Machine-learning estimates, not calculations

With ML-HSE06, we obtain for a complex of Ag at a Hf site and P on the Hf site in monoclinic HfO2 (remark: shallow levels aren't counted) a transition level for -4/-6 relative to the VBM of 5.69 eV.

Calculations on vacancy-assisted Nb on Ga sites (with V_Ga) [-1] in Ga2O3 in C2/m (β-phase) with ML-predicted r2SCAN yield a long-range migration barrier of 2.62 eV.

Calculations on the +1 state of Mn in interstitial configuration in AlN (wurtzite) with ML-r2SCAN yield an activation energy for migration of 2.51 eV.

Calculations on the Hf_Ga-Sn_Ga pair in wurtzite GaN in P63mc with surrogate HSE06 yield an association energy for Hf_Ga(+1) + Sn_Ga(+1) + e⁻ → Hf_Ga–Sn_Ga(+1) of -0.33 eV.